Machine-learning estimates, not calculations

estimated HSE06 gives the nearest-neighbour configuration of one S atom in place of a host Si atom and the Br_C substitutional defect in 4H-SiC (remark: shallow levels aren't counted) a ε(+1/0) referenced to the valence band edge of 2.62 eV.

ML-estimated HSE06 gives the Co_i-N_i complex in beta-Ga2O3 (C2/m) (remark: shallow levels aren't counted) a thermodynamic charge transition level (+3/+2) from the valence band of 1.34 eV.

estimated HSE06 gives a vacancy on the Ga site beside La in place of one Ga atom in zinc-blende GaSb (remark: shallow levels aren't counted) a 0/-1 thermodynamic level (from VBM) of 0.04 eV.

ML-estimated HSE06 predicts that Ta on the Hf sublattice paired with one Ti atom in place of a host Hf atom at nearest-neighbour distance in monoclinic HfO2 (remark: shallow levels aren't counted) has a +2/+1 thermodynamic level (from VBM) of 0.11 eV.

ML-HSE06 predicts that the Be_Zr-Ti_Zr complex in monoclinic ZrO2 (remark: shallow levels aren't counted) has a 0/-2 level, VBM-referenced of 1.47 eV.

ML-HSE06 gives a vacancy of O next to a vacancy of O in zircon-type HfSiO4 (remark: shallow levels aren't counted) a transition level above valence band (-2/-3) of 6.59 eV.

ML-predicted HSE06 predicts that the first-neighbour pair formed by O on the N sublattice and P occupying one Al site in wurtzite AlN (remark: shallow levels aren't counted) has a transition level above valence band (-1/-3) of 5.32 eV.

ML-HSE06 predicts that Ga substituting for Si immediately neighbouring the Na-on-Si substitution in α-quartz SiO2 (remark: shallow levels aren't counted) has a transition level for -2/-3 relative to the VBM of 4.38 eV.

surrogate HSE06 predicts that substitutional As on the Be site and one Se atom in place of a host O atom side by side in wurtzite BeO (remark: shallow levels aren't counted) has a transition level above valence band (+1/-1) of 5.87 eV.

surrogate HSE06 gives strontium in place of one silicon atom next to the nitrogen vacancy in β-Si3N4 (remark: shallow levels aren't counted) a transition level for -1/-2 relative to the VBM of 4.31 eV.

estimated HSE06 predicts that one Si atom in place of a host As atom and Na substituting for Ga side by side in zinc-blende GaAs (F-43m) (remark: shallow levels aren't counted) has a thermodynamic charge transition level (-1/-2) from the valence band of 0.7 eV.

surrogate HSE06 predicts that a complex of Se in place of one O atom and Zn in place of one In atom in crystalline InGaZnO4, with Ga and Zn ordered in rows (remark: shallow levels aren't counted) has a ε(0/-1) above the valence band maximum of 1.47 eV.

surrogate HSE06 gives C on the Si site paired with P substituting for Si in silicon (remark: shallow levels aren't counted) a transition level above valence band (+1/0) of 0.66 eV.

ML-predicted HSE06 predicts that Mg on Sr's site next to Se on O's site in antiferrodistortive SrTiO3 (remark: shallow levels aren't counted) has a transition level above valence band (+2/0) of 1.37 eV.

surrogate HSE06 predicts that the F_O-N_i pair in hexagonal La2O3 (remark: shallow levels aren't counted) has a E(+2/0) − E_VBM of 2.34 eV.

ML-estimated HSE06 predicts that the W_In-W_In pair in c-In2O3 (remark: shallow levels aren't counted) has a transition level above valence band (+5/+4) of 1.85 eV.